Neural-network predictions for real and hypothetical materials (not simulated directly).

Compound & Symmetry & Functional & Remark & Highest optical phonon frequency at Γ [cm-1] \\
\hline
Na4SnSe4 & No. 114 & ML-r2SCAN meta-GGA & without LO-TO splitting & 247 \\
Cu7Ta2Nb3VO18 & No. 12 & ML-r2SCAN meta-GGA & without LO-TO splitting & 858 \\
CH6ClNO & No. 57 & ML-r2SCAN meta-GGA & without LO-TO splitting & 3680 \\
AgCu2VSe4 & P-42m & ML-r2SCAN meta-GGA & without LO-TO splitting & 342 \\